LaMn10Si2 (space group Pna2_1) by ML-r²SCAN -> E_form -0.15 eV per atom
a-Si20.1Ta11.3O68.6 by ML-r²SCAN+rVV10 (remark: a learned potential made the glass) -> density 4.17 g/cm^3
MoSe2 (0001) grown on SnO2 (101) by ML-r²SCAN+rVV10 (remark: this method failed a lab check) -> ideal work of separation (W_sep) 0.44 J/m²
dicesium trisulfide (Cs2S3) (space group Cmc2_1), (110) surface by ML-r²SCAN+rVV10 -> ionization potential 3.52 eV
SrTi2F11 (space group P-1) by ML-r²SCAN -> E_form -3.50 eV per atom
Pb5ZnTe4 (space group I4/m) by ML-r²SCAN+rVV10 -> plasma energy 3.14 eV
Zn2Be3Te5 (space group Cmc21), interstitial C by an ML model of the study of a defect (r²SCAN, against HSE06's band edges) (remark: further charges may be stable) -> energy of formation of the defect with the Fermi energy at the gap centre, in the growth limit that favours it 3.76 eV
Cu2WC2 (space group P4_2/mnm) by ML-r²SCAN -> B0 216 GPa